Estimates, from a fitted model

For each compound: ML-estimated formation enthalpy [eV per atom]; ML-estimated bulk modulus [GPa]; ML-estimated shear modulus [GPa]
Ag2ZrO3, -1.91 114 33
rhombohedral AlLaSe3 (R-3c), -1.67 69 29
NaH2F3, -2.17 20.5 10
germanous oxide, -1.41 39.6 33
La0.6Sm0.4CoO2.985, -2.58 159 80
Mo0.98Re0.02, -0.02 266 130
orthorhombic CaH4Br2O2 (Pbcn), -1.51 21.3 10
Fe8Br17, -0.84 20.9 11
FeHO, -1.02 85 38
NiH2, 0.01 144 60
FeBrO, -1.25 32.6 19
monoclinic CsEuS2O8 (P2/c), -2.25 39.7 20
LaAgRb2Cl6, -2.14 23.1 9
Sb3C2F11, -1.84 15.2 7.6
tristrontium dinitride, -0.70 61 27
ZrTe2F12, -2.70 18.4 13